{"compound": "hexagonal Zr₄GaN₃", "space_group": "P6₃/mmc", "system": "neutral vacant gallium site (Va_Ga), Ga-rich", "method": "ML-r²SCAN", "formation energy [eV]": 2.8}
{"compound": "hexagonal RaPt₂", "space_group": "P6/mmm", "system": "neutral vacant radium site (Va_Ra), Ra-rich", "method": "ML-r²SCAN", "formation energy [eV]": 4.0}
{"compound": "BaCuZnGe2", "space_group": "I-4m2", "system": "neutral Ge vacancy, Ge-rich", "method": "ML-r²SCAN", "formation energy [eV]": 1.4}
{"compound": "ScMgAg", "space_group": "F-43m", "system": "neutral Mg vacancy, Mg-rich", "method": "ML-r²SCAN", "formation energy [eV]": 1.2}
{"compound": "Pu4Fe3Al16", "space_group": "P4/mmm", "system": "neutral Pu vacancy, Pu-rich", "method": "ML-r²SCAN", "formation energy [eV]": 3.0}
{"compound": "orthorhombic Zr₂NiMg", "space_group": "Cmcm", "system": "neutral vacant magnesium site (Va_Mg), Mg-rich", "method": "ML-r²SCAN", "formation energy [eV]": 1.7}
{"compound": "orthorhombic BiNbTeO₅(TeO₃)", "space_group": "Pca2₁", "system": "neutral vacant oxygen site (Va_O), O-rich", "method": "ML-r2SCAN+rVV10", "formation energy [eV]": 3.1}
{"compound": "CsSmP2S6", "space_group": "P21", "system": "neutral Sm vacancy, Sm-rich", "method": "ML-r2SCAN+rVV10", "formation energy [eV]": 9.0}